According to ML-r2SCAN with HSE06 band edges, a Cl substitutional on O in Ba$_3$V$_2$O$_8$ (space group R$\bar{3}$m) (in the growth regime where the defect forms most readily) (remark: further charges may be stable) has a formation energy with the Fermi level at midgap of 1.33 eV.

At the ML-r2SCANh level, HgMg3O4 (space group I-42m) shows an estimated band gap E$_g$ of 2.47 eV.

According to ML-r2SCAN with HSE06 band edges, a N substitutional on Si in Ga$_2$SiS (space group I$\bar{4}$2d) (in the growth regime where the defect forms most readily) (remark: further charges may be stable) has a formation energy with the Fermi level at midgap of 2.47 eV.

At the ML-DFT-r2SCAN level, the (001) surface of ThIr$_2$Ge$_2$ (space group P4/nmm) shows a surface energy per unit area of 1.64 J/m^2.

According to an ML model of a learned potential, amorphous La$_{0.45}$Si$_{0.41}$Al$_{0.09}$Ta$_{0.05}$O$_{1.75}$ has a density of 4.70 g/cm³.

At the ML-DFT-r2SCAN level, Sr$_2$La$_3$Al$_3$Zn$_5$Ga$_4$ (space group Pnma) shows a Drude plasma energy ħΩ_p of 1.96 eV.

At the ML-r2SCAN+rVV10 level, GeAs$_2$S$_5$ (space group R32) shows a bulk modulus B of 18.4 GPa.

According to ML-GW (G0W0@r2SCAN), tetragonal PrVO$_4$ (space group I4$_1$/amd) (remark: 4f levels left out) has an estimated band gap E$_g$ of 5.33 eV.

At the ML-DFT-HSE06 level, orthorhombic La$_2$TiO$_5$ shows an estimated band gap E$_g$ of 5.14 eV.

At the ML-DFT-r2SCAN level, Fe and Mn on each other's sites in MnFe2 (space group Fd-3m) (charge: 0) shows an energy cost of swapping two nearby atoms of 0.14 eV.

According to ML-RPBE, the (140) surface of NaP5 (space group Pnma) has a ΔE_H (RPBE) of 0.44 eV.

At the ML-DFT-r2SCAN level, VGaSi$_2$ (space group P4/nmm) shows a Drude plasma energy ħΩ_p of 2.49 eV.